amorphous (ZrO2)0.611(La2O3)0.292(Al2O3)0.097; ML-r²SCAN+rVV10 (remark: a learned potential made the glass); formation energy per atom: -3.7 eV per atom
amorphous Zn60Ga22Sn18 oxide; ML-r²SCAN+rVV10 (remark: a learned potential made the glass); formation energy per atom: -1.7 eV per atom
amorphous Fe56Si15B29 (at.%); ML-r²SCAN (remark: a learned potential made the glass); formation energy per atom: 0.0 eV per atom
amorphous Ge37In39Se24; ML-r²SCAN+rVV10 (remark: a learned potential made the glass); formation energy per atom: -0.2 eV per atom
amorphous Pd77Zr23; ML-r²SCAN (remark: a learned potential made the glass); formation energy per atom: -0.6 eV per atom
amorphous Sb81Zr19 oxynitride with 62% N; ML-r²SCAN+rVV10 (remark: a learned potential made the glass); formation energy per atom: -0.9 eV per atom
amorphous Hf0.74Zr0.26O1.36N0.43; ML-r²SCAN+rVV10 (remark: a learned potential made the glass); formation energy per atom: -3.2 eV per atom
amorphous Si96P4 oxynitride with 21% N; ML-r²SCAN+rVV10 (remark: a learned potential made the glass); formation energy per atom: -2.5 eV per atom